Estimates for ideal, clean interfaces

* SrAg$_{5}$ (0001) (P6/mmm)/CaF$_{2}$ (111) (Fm$\bar{3}$m) junction: surrogate r2SCAN+rVV10 (remark: this method failed a lab check: work of separation) work of separation 0.57 J/m²
* W$_{5}$Si$_{3}$ (101) (I4/mcm)/CaSb$_{2}$O$_{6}$ (10$\bar{1}$1) (P$\bar{3}$1m) junction: surrogate r2SCAN+rVV10 (remark: this method failed a lab check: work of separation) work of separation 2.71 J/m²